Machine-learning estimates, not calculations

ML-r2SCAN+rVV10 gives Ag(110) [Fm-3m]/CdSnAs2(110) [I-42d] (remark: this method failed a lab check: work of separation) a work of separation of 1.2 J/m².
ML-r2SCAN+rVV10 gives MnO(100) [Fm-3m]/RuSb2(110) [Pnnm] a work of separation of 0.8 J/m².
ML-r2SCAN+rVV10 gives Bi(0001) [R-3m]/WC(10-11) [P-6m2] a work of separation of 1.6 J/m².
ML-r2SCAN+rVV10 predicts that Ti(0001) in contact with rhombohedral trifluoride-type AlF3(11−20) (remark: this method failed a lab check: a work of adhesion's change between two substrates) has a work of separation of 1.4 J/m².